Estimated by a model fitted to DFT

At the ML-r2SCAN+rVV10 level, a film of CsCl(110) (Pm-3m) on Rb2O(110) (Fm-3m) shows an ideal work of separation (W_sep) of 0.39 J m⁻².
According to ML-r2SCAN+rVV10, Pb(001)/Ti-terminated Ti3AlC2(0001) (remark: this method has passed no lab check, and failed one on pairs that react) has a separation work of 2.47 J m⁻².
At the ML-r2SCAN+rVV10 level, Pa-3 PtP2(110) on F-43m SiGe(110) shows an ideal work of separation (W_sep) of 2.53 J m⁻².
According to ML-r2SCAN+rVV10, a film of KAlF4(001) (P4/mbm) on HfO2(100) (Pca2_1) has an ideal work of separation (W_sep) of 0.29 J m⁻².
According to ML-r2SCAN+rVV10, a film of Tb(0001) (P6_3/mmc) on LiCl(100) (Fm-3m) (remark: this method failed a lab check: work of separation) has an ideal work of separation (W_sep) of 0.39 J m⁻².
At the ML-r2SCAN+rVV10 level, P6/mmm AlB2(0001) on P-3m1 Ag2F(01-11) shows an ideal work of separation (W_sep) of 2.31 J m⁻².
According to ML-r2SCAN+rVV10, a film of ScPt3(111) (Pm-3m) on Al(110) (Fm-3m) has an ideal work of separation (W_sep) of 3.49 J m⁻².
At the ML-r2SCAN+rVV10 level, a film of WSi2(101) (I4/mmm) on Ta3B2(111) (P4/mbm) shows an ideal work of separation (W_sep) of 4.31 J m⁻².
At the ML-r2SCAN+rVV10 level, a film of RbTbSe2(10-14) (R-3m) on LaLuO3(111) (Pnma) shows an ideal work of separation (W_sep) of 0.99 J m⁻².
At the ML-r2SCAN+rVV10 level, P4/nmm BaZrN2(001) on R-3m Sr2NI(0001) shows an ideal work of separation (W_sep) of 0.3 J m⁻².
At the ML-r2SCAN+rVV10 level, CoAl(110)/Mg-terminated KMgF3(001) (remark: this method failed a lab check: a work of adhesion's change between two substrates) shows a separation work of 0.5 J m⁻².
At the ML-r2SCAN+rVV10 level, a film of CoGa3(001) (P4_2/mnm) on YGe3(010) (Cmcm) shows an ideal work of separation (W_sep) of 2.47 J m⁻².
According to ML-r2SCAN+rVV10, a film of W(110) (Im-3m) on Ti3Ge(101) (I-4) has an ideal work of separation (W_sep) of 4.53 J m⁻².
According to ML-r2SCAN+rVV10, F-43m GaAs(100) on P-4m2 AlInP2(001) [zincblende (100)] has an ideal work of separation (W_sep) of 2.15 J m⁻².
At the ML-r2SCAN+rVV10 level, a film of NbPd3(001) (I4/mmm) on Sr3Ti2O7(001) (I4/mmm) (remark: this method failed a lab check: work of separation) shows an ideal work of separation (W_sep) of 2.63 J m⁻².
According to ML-r2SCAN+rVV10, a film of MoP(0001) (P-6m2) on HfC(100) (Fm-3m) has an ideal work of separation (W_sep) of 3.86 J m⁻².
According to ML-r2SCAN+rVV10, a film of TiRu(110) (Pm-3m) on AcH2(110) (Fm-3m) has an ideal work of separation (W_sep) of 2.3 J m⁻².
At the ML-r2SCAN+rVV10 level, a film of NaBr(100) (Fm-3m) on TbNiSb(100) (F-43m) shows an ideal work of separation (W_sep) of 0.5 J m⁻².
At the ML-r2SCAN+rVV10 level, a film of Ni2In3(0001) (P-3m1) on Xe(100) (Fm-3m) (remark: this method failed a lab check: work of separation) shows an ideal work of separation (W_sep) of 0.18 J m⁻².
According to ML-r2SCAN+rVV10, V(110)/Si2N2O(010) (remark: this method failed its lab check) has a separation work of 3.14 J m⁻².
According to ML-r2SCAN+rVV10, a film of HoTl(100) (Pm-3m) on YSi2(101) (I4_1/amd) has an ideal work of separation (W_sep) of 2.66 J m⁻².
At the ML-r2SCAN+rVV10 level, a film of Ta2C(01-11) (P-3m1) on ThN(111) (Fm-3m) shows an ideal work of separation (W_sep) of 3.01 J m⁻².
According to ML-r2SCAN+rVV10, a film of Y2C(10-14) (R-3m) on Sr(0001) (P6_3/mmc) has an ideal work of separation (W_sep) of 1.09 J m⁻².
According to ML-r2SCAN+rVV10, a film of CoB(110) (Pnma) on SrMoO4(001) (I4_1/a) (remark: this method failed a lab check: work of separation) has an ideal work of separation (W_sep) of 1.06 J m⁻².
At the ML-r2SCAN+rVV10 level, a film of YNi2(110) (Fd-3m) on TaRuSb(110) (F-43m) (remark: this method failed a lab check: work of separation) shows an ideal work of separation (W_sep) of 3.45 J m⁻².
At the ML-r2SCAN+rVV10 level, Fm-3m Pt(111) on Pnna BiNbO4(010) (remark: this method failed a lab check: work of separation) shows an ideal work of separation (W_sep) of 0.79 J m⁻².
According to ML-r2SCAN+rVV10, a film of AuZn(100) (Pm-3m) on RbHgF3(110) (Pm-3m) (remark: this method failed a lab check: work of separation) has an ideal work of separation (W_sep) of 2.15 J m⁻².
At the ML-r2SCAN+rVV10 level, a film of K(100) (Im-3m) on SrRuO3(100) (Pnma) shows an ideal work of separation (W_sep) of 1.43 J m⁻².
At the ML-r2SCAN+rVV10 level, Tl(0001)/Al-terminated Ti2AlN(0001) (remark: this method has passed no lab check, and failed one on pairs that react) shows a separation work of 1.19 J m⁻².
At the ML-r2SCAN+rVV10 level, a film of MnPt(001) (P4/mmm) on TbZn(100) (Pm-3m) shows an ideal work of separation (W_sep) of 3.15 J m⁻².
According to ML-r2SCAN+rVV10, Fd-3m LuIr2(100) on R-3m LiRhO2(0001) (remark: this method failed a lab check: work of separation) has an ideal work of separation (W_sep) of 2.18 J m⁻².
At the ML-r2SCAN+rVV10 level, a film of Ta3B2(100) (P4/mbm) on PtAl(111) (P2_13) shows an ideal work of separation (W_sep) of 4.84 J m⁻².